Surrogate-model predictions (not first-principles results).

We ran ML-r2SCAN meta-GGA on Sr3AlRhO6 in R-3c and found that its predicted bandgap volume deformation potential α_V is -2.59 eV.
We ran ML-r2SCAN meta-GGA on Ta4Nb4Mo3 in C2/m and found that its transport spin polarisation is 6 %.
We ran ML-r2SCAN+rVV10 on K2MgS2 in Ibam and found that its shear wave velocity is 2.36 km/s.
We ran ML-r2SCAN meta-GGA on Au2Ag in C2/m and found that its bulk resistivity × electron mean free path is 9.9 ×10⁻¹⁶ Ω m².
When Y3Co2Zn4 in C2/m is calculated with ML-r2SCAN meta-GGA, the best-axis ρλ is 18.4 ×10⁻¹⁶ Ω m².
When SrInAs in Pnma is calculated with ML-r2SCAN+rVV10, the Im(ε) at 633 nm is 10.1.
We ran ML-r2SCAN meta-GGA on Ni2ZrY in Cmcm and found that its predicted fundamental gap including spin–orbit effects is 0.00 eV.
We ran ML-r2SCAN meta-GGA on MgIr5Zn6 in Immm and found that its density of electronic states at ε_F is 0.277 per eV per atom.
We ran ML-HSE06 hybrid DFT on BaSrOS in Cmcm and found that its predicted direct band gap is 3.50 eV.
We ran ML-r2SCAN+rVV10 shifted to the HSE06 gap on C6H8VBF4N4 in P-1 and found that its long-wavelength birefringence is 0.212.
When a substitutional nitrogen impurity at the oxygen site in Li7TaO6 in R3 (growth conditions giving the lowest defect formation energy) is calculated with ML-r2SCAN with HSE06 band edges (remark: further charges may be stable), the formation energy in the +1 charge state with the Fermi level at the valence band maximum is 0.58 eV.
We ran ML-r2SCAN meta-GGA on Rb3ErV2O8 in P-3m1 and found that its electron mass parallel to the c-axis is 3.2 m_e.
When Ta6V19SiP2Ru3Au2 in P1 is calculated with ML-r2SCAN meta-GGA, the absorption cross section per particle volume (C_abs/V) for a small sphere immersed in water, 700 to 1350 nm is 3.34 μm²/μm³.
When OsV7O16 in Cmmm is calculated with ML-r2SCAN+U, the spin polarization ratio at the Fermi energy (absolute value) is 98.6 %.
We ran ML-r2SCAN meta-GGA on Co3InIr4 in I4/mmm and found that its binding energy per atom relative to free atoms (SOC included) is 5.18 eV/atom.
We ran ML-r2SCAN shifted to the HSE06 gap on Sr2Cu3O4Cl2 in I4/mmm and found that its ordinary refractive index at 589 nm is 2.25.